Surrogate-model predictions

P4/mmm FePd(001) on Amm2 BaTiO3(100) was studied in ML-estimated r2SCAN+rVV10 (remark: this method failed a lab check: work of separation), where its work per unit area to separate the interface into two free surfaces equals 2.7 J/m2.

P4/nmm ZrS(001)/Pca2_1 CoAsS(010) was studied in ML-estimated r2SCAN+rVV10 (remark: this method failed a lab check: work of separation), where its work per unit area to separate the interface into two free surfaces equals 0.7 J/m2.

Within ML-estimated r2SCAN+rVV10, Fm-3m CdF2(110)/R-3m CaCN2(01-12) is found to have a work per unit area to separate the interface into two free surfaces of 1.4 J/m2.

Within ML-estimated r2SCAN+rVV10, P-42_1c Pd4Se(100)/Fddd BaAu2P4(001) (remark: this method failed a lab check: work of separation) is found to have a work per unit area to separate the interface into two free surfaces of 2.8 J/m2.

Within ML-estimated r2SCAN+rVV10, P6_3/mmc Co(10-10)/R-3m RbDyO2(10-14) (remark: this method failed a lab check: work of separation) is found to have a work per unit area to separate the interface into two free surfaces of 1.1 J/m2.

Within ML-estimated r2SCAN+rVV10, I4/mmm Bi2O2Se(103)/P4/nmm PrOCl(001) is found to have a work per unit area to separate the interface into two free surfaces of 0.5 J/m2.

Cmcm ZrGe2(001)/I4/mcm Mo2B(101) was studied in ML-estimated r2SCAN+rVV10, where its work per unit area to separate the interface into two free surfaces equals 3.5 J/m2.

F-43m BeTe(110) on R3m InSe(0001) was studied in ML-estimated r2SCAN+rVV10, where its work per unit area to separate the interface into two free surfaces equals 0.2 J/m2.

Within ML-estimated r2SCAN+rVV10, Pnnm CaCl2(010)/Pnma Sn2S3(001) is found to have a work per unit area to separate the interface into two free surfaces of 0.2 J/m2.

CuZn(110) deposited on corundum-type In2O3(01−12) was studied in ML-estimated r2SCAN+rVV10 (remark: this method failed a lab check: a work of adhesion's change between two substrates), where its reversible work per unit area to separate the interface into two free surfaces equals 1.6 J/m2.

Within ML-estimated r2SCAN+rVV10, P4_2/mnm RuO2(100)/I-42d CuAlS2(110) (remark: this method failed a lab check: work of separation) is found to have a work per unit area to separate the interface into two free surfaces of 1.1 J/m2.

Within ML-estimated r2SCAN+rVV10, P-3m1 TiSe2(0001) on Pca21 ZrO2(100) (remark: this method failed a lab check: work of separation) is found to have a work per unit area to separate the interface into two free surfaces of 0.3 J/m2.

I4/mmm Pa(101)/P-3m1 Pr2O3(0001) was studied in ML-estimated r2SCAN+rVV10 (remark: this method failed a lab check: work of separation), where its work per unit area to separate the interface into two free surfaces equals 2.4 J/m2.

Immm Ti3B4(001)/Pnma LaBO3(011) was studied in ML-estimated r2SCAN+rVV10 (remark: this method failed a lab check: work of separation), where its work per unit area to separate the interface into two free surfaces equals 1.3 J/m2.

Pm-3n Mo3Si(100) on P4/mbm RbAlF4(111) was studied in ML-estimated r2SCAN+rVV10 (remark: this method failed a lab check: work of separation), where its work per unit area to separate the interface into two free surfaces equals 0.6 J/m2.

Fm-3m Au(111)/Fd-3m SrPd2(110) was studied in ML-estimated r2SCAN+rVV10, where its work per unit area to separate the interface into two free surfaces equals 2.4 J/m2.